Surrogate-model predictions

ML-predicted HSE06 run on tetragonal ZrO₂ (P4₂/nmc), V_O-mediated As_O diffusion, 1- charge state finished: migration barrier = 2.92 eV